These calculated values have been blurred a little, so none is exact

[approximate HSE06] monoclinic HfO2, Si at a Hf site beside an In_Hf substitution: binding energy associated with In_Hf(-1) + Si_Hf(0) → In_Hf–Si_Hf(-1) = 0.24 eV